Surrogate-model predictions

{"compound": "tetragonal Nb5Ge3(211)/tetragonal Ba2OTe(001) interface", "method": "ML-estimated r2SCAN+rVV10", "remark": "this method failed a lab check: work of separation", "work of separation [J/m²]": 0.7}
{"compound": "I4/mmm In(110) on I4/mmm Y2BiO2(101)", "method": "ML-estimated r2SCAN+rVV10", "work of separation [J/m²]": 0.9}